Provenance: each value below was estimated by a machine-learned model emulating the named method, and none was calculated or measured. Some random noise has been added.

Note that the surrogate HSE06 binding energy (neutral pair relative to its separate neutral parts, positive if bound) for one Sc atom in an interstitial position with a single S atom replacing As as its nearest neighbour in BAs is 1.1 eV.
This section concerns the Lu3Si5/Ge(110) interface with one Bi atom in place of a host Ge atom (remark: an idealized interface), whose bulk-to-interface segregation energy in surrogate r2SCAN is about -1.3 eV.
Note that the surrogate r2SCAN best-site segregation energy (interface minus semiconductor interior) for a substitutional N atom at the Ge(111) face beneath a layer of NbB (remark: an idealized interface) is -2.94 eV.
This section concerns substitutional Sr on the Ge site directly beside the Ag_Si substitutional defect in SiGe, ordered as zinc blende (the real alloy is random), whose binding energy (separated minus paired, all defects neutral) in surrogate HSE06 is 2.0 eV.
